Within ML-DFT-HSE06, Cs₂Pt₃Se₄ (space group Fmmm) is found to have an optical dielectric constant of 6.09. Within an ML model of a dielectric-dependent hybrid with spin–orbit coupling, a β-AlGaO₃/β-In₀.₅Ga₁.₅O₃ heterostructure, strained to β-Ga₂O₃ (010) (remark: this method failed a lab check) is found to have an electron barrier from β-AlGaO₃ into β-In₀.₅Ga₁.₅O₃ of -1.58 eV.